Surrogate-model predictions for possibly hypothetical materials.

With ML-r2SCAN meta-GGA, we obtain for a neutral yttrium vacancy defect in Sn2VY in Cmcm, orthorhombic (μ_Y at the Y-rich limit) a ΔE_f of 2.88 eV.
With ML-r2SCAN meta-GGA, we obtain for a neutral silver vacancy defect in Ag3Cu12Mn in P4/mmm, tetragonal (μ_Ag at the Ag-rich limit) a ΔE_f of 0.93 eV.